Machine-learning estimates, not calculations

With ML-estimated HSE06, we obtain for a nearest-neighbor pair of a Cu interstitial and P at an O site in polar orthorhombic HfO2 (remark: shallow levels aren't counted) a +4/+2 thermodynamic level (from VBM) of 2.21 eV.
Calculations on the 1NN complex of interstitial Si with a single Fe interstitial in silicon with estimated HSE06 yield a binding energy associated with Fe_i(0) + Si_i(-1) → Fe_i–Si_i(-1) of 1.55 eV.
With ML-predicted HSE06, we obtain for substitutional Br on the Si sublattice next to a Li_i interstitial in 4H-SiC (remark: shallow levels aren't counted) a +1/0 ionization level above the VBM of 1.85 eV.
With ML-predicted HSE06, we obtain for diffusing Ag interstitials, q = +2 in Al2O3 [C2/m] (θ-phase) a migration energy of 0.38 eV.
With estimated HSE06, we obtain for Mg at a Ga site next to a Ni interstitial in wurtzite GaN (remark: shallow levels aren't counted) a ε(0/-1) referenced to the valence band edge of 2.46 eV.
Calculations on a complex of arsenic replacing an oxygen atom and a V_O vacancy in monoclinic ZrO2 with surrogate HSE06 yield a binding energy (positive if they attract) (As_O(-1) + v_O(+1) → As_O–v_O(0)) of 1.09 eV.
Calculations on a complex of a single La atom replacing In and an empty In lattice site at nearest-neighbour separation in bixbyite In2O3 with estimated HSE06 yield a binding energy for La_In(0) + v_In(+2) → La_In–v_In(+2) of 0.93 eV.